## TiPd4Pt (space group Cmmm)
ML-DFT-r2SCAN results
predicted bandgap: 0.0 eV

## IrVGe (space group F-43m)
ML-DFT-HSE06 results
E<sub>f</sub>: -0.6 eV per atom

## In<sub>0.8125</sub>Ga<sub>0.1875</sub>As<sub>0.6875</sub>Sb<sub>0.3125</sub>/In<sub>0.125</sub>Al<sub>0.875</sub>As<sub>0.3125</sub>Sb<sub>0.6875</sub> heterostructure, coherently strained to (110)-oriented GaSb
ML-HSE06 + SOC results
remark: this method failed a lab check
conduction band step from the first layer to the second layer: 1.2 eV

## ruthenium(11-20)/1L-ZrS<sub>3</sub>
ML-r²SCAN+rVV10 results
work per unit area to rigidly separate the interface: 5.1 J/m^2

## (311)-oriented Sn<sub>15</sub>ZrO<sub>32</sub> surface (space group Fmmm)
ML-DFT-r2SCAN results
γ<sub>surf</sub>: 1.5 J/m^2

## ThFr<sub>2</sub>Br<sub>6</sub> (space group Fm-3m)
ML-r²SCAN+rVV10 results
hole effective mass: 2.0 mₑ

## Na<sub>2</sub>Cs (space group Fd-3m)
ML-DFT-r2SCAN results
resistivity ρ at 300 K: 23 uOhm cm

## Ga<sub>6</sub>In<sub>12</sub>Ag (space group R-3)
ML-DFT-r2SCAN results
plasma frequency ω<sub>p</sub>: 5.2 eV

## a-HfO<sub>2</sub>–SiO<sub>2</sub>–Nb<sub>2</sub>O<sub>5</sub> (46.5 mol% HfO<sub>2</sub>, 37.2 mol% SiO<sub>2</sub>, 16.3 mol% Nb<sub>2</sub>O<sub>5</sub>)
ML-r²SCAN+rVV10 results
remark: a learned potential made the glass
Young's modulus (Y): 87 GPa

## In2TcF6 (space group P-3m1)
ML-DFT-r2SCAN results
predicted bandgap: 1.9 eV

## Ba<sub>2</sub>CBi (space group C2), aluminum substituting for carbon
ML-DFT-HSE06 results
remark: further charges may be stable
transition level ε(0/-) measured from the VBM: 0.5 eV

## Nb4GaTe6RuSe4 (space group P21/m), Nb migration by the vacancy mechanism, charge: 2, path: the easiest
ML-HSE06 on a learned potential's paths results
E<sub>mig</sub>: 2.1 eV